Approximate values from a learned model for real and hypothetical materials (not simulated directly):

bismite-structured Bi₂O₃(010) covered by Mo(110)
functional: ML-r²SCAN+rVV10
remark: this method failed a lab check
work of interfacial separation per unit area: 1.88 J m-2

Ta(110) on SiC(11−20) (4H structure)
functional: ML-r²SCAN+rVV10
remark: this method failed a lab check
work of interfacial separation per unit area: 4.15 J m-2

Ga₂O₃(100) (β-gallia type) covered by AgMg(110)
functional: ML-r²SCAN+rVV10
remark: this method failed a lab check
work of interfacial separation per unit area: 1.01 J m-2

rhombohedral MoB2-structured MoB₂(011̄2) covered by Ni(001)
functional: ML-r²SCAN+rVV10
remark: this method failed a lab check
work of interfacial separation per unit area: 4.26 J m-2

matlockite-structured LaOBr(001) covered by Cu(111)
functional: ML-r²SCAN+rVV10
remark: this method failed a lab check
work of interfacial separation per unit area: 0.39 J m-2

B-type pentoxide-structured Nb₂O₅(111) covered by Sr(111)
functional: ML-r²SCAN+rVV10
remark: this method failed a lab check
work of interfacial separation per unit area: 2.14 J m-2

Ti-terminated 211 MAX-structured Ti₂GaC(0001) covered by Fe(110)
functional: ML-r²SCAN+rVV10
remark: this method failed a lab check
work of interfacial separation per unit area: 4.90 J m-2

B-terminated aluminium diboride-structured TiB₂(0001) covered by Ba(110)
functional: ML-r²SCAN+rVV10
remark: this method failed a lab check
work of interfacial separation per unit area: 3.16 J m-2

sinoite-structured Si₂N₂O(010) covered by Ti(0001)
functional: ML-r²SCAN+rVV10
remark: this method failed a lab check
work of interfacial separation per unit area: 3.64 J m-2

W(110) on RuO2(110) (rutile structure)
functional: ML-r²SCAN+rVV10
remark: this method failed a lab check
work of interfacial separation per unit area: 3.93 J m-2

Ca-terminated orthorhombic perovskite-structured CaZrO₃(010) covered by Cu(111)
functional: ML-r²SCAN+rVV10
remark: this method failed a lab check
work of interfacial separation per unit area: 1.03 J m-2

fluorite-structured CaF₂(111) covered by Zn(0001)
functional: ML-r²SCAN+rVV10
remark: this method failed a lab check
work of interfacial separation per unit area: 0.33 J m-2

rock salt-structured KCl(110) covered by Pd(111)
functional: ML-r²SCAN+rVV10
remark: this method failed a lab check
work of interfacial separation per unit area: 0.61 J m-2

Al-terminated γ-LiAlO2-structured LiAlO₂(101) covered by Mg(0001)
functional: ML-r²SCAN+rVV10
remark: this method failed a lab check
work of interfacial separation per unit area: 1.35 J m-2

valentinite-structured Sb₂O₃(100) covered by Re(0001)
functional: ML-r²SCAN+rVV10
remark: this method failed a lab check
work of interfacial separation per unit area: 0.83 J m-2

Ru(0001) on NiGe(111) (MnP structure)
functional: ML-r²SCAN+rVV10
remark: this method failed a lab check
work of interfacial separation per unit area: 3.73 J m-2

Si-terminated W5Si3-structured Mo₅Si₃(110) covered by Ni(111)
functional: ML-r²SCAN+rVV10
remark: this method failed a lab check
work of interfacial separation per unit area: 3.98 J m-2

SiC(101̄0) (4H type) covered by Mo(110)
functional: ML-r²SCAN+rVV10
remark: this method failed a lab check
work of interfacial separation per unit area: 4.08 J m-2

rock salt-structured CaO(001) covered by Bi(0001)
functional: ML-r²SCAN+rVV10
remark: this method failed a lab check
work of interfacial separation per unit area: 0.33 J m-2

tugarinovite-structured MoO₂(100) covered by Ta(110)
functional: ML-r²SCAN+rVV10
remark: this method failed a lab check
work of interfacial separation per unit area: 3.28 J m-2

Ir(111) on Mo2C(110) (ζ-Fe2N structure)
functional: ML-r²SCAN+rVV10
remark: this method failed a lab check
work of interfacial separation per unit area: 4.74 J m-2

TaN(101̄0) (tungsten carbide type) covered by Mo(110)
functional: ML-r²SCAN+rVV10
remark: this method failed a lab check
work of interfacial separation per unit area: 3.65 J m-2

CrB-structured NbB(010) covered by Tl(0001)
functional: ML-r²SCAN+rVV10
remark: this method failed a lab check
work of interfacial separation per unit area: 2.22 J m-2

MoSi-terminated A15-structured Mo₃Si(001) covered by Tl(0001)
functional: ML-r²SCAN+rVV10
remark: this method failed a lab check
work of interfacial separation per unit area: 1.80 J m-2